Machine-learning estimates, not calculations

Fd-3m MgCu<sub>2</sub>(111)/P6/mmm yttrium diboride (10-11)
functional: ML-predicted r²SCAN+rVV10
ideal work of separation: 2.88 J/m²

Pm-3n V<sub>3</sub>Sb(111)/Fd-3m iron(II,III) oxide (111)
functional: ML-predicted r²SCAN+rVV10
ideal work of separation: 3.34 J/m²

Pnma zirconium monogermanide (001)/P4/mmm CoPt(001)
functional: ML-predicted r²SCAN+rVV10
ideal work of separation: 3.77 J/m²

CuPd(110) on top of magnesium oxide (001)
functional: ML-predicted r²SCAN+rVV10
remark: this method failed a lab check: a work of adhesion's change between two substrates
ideal work of separation: 0.98 J/m²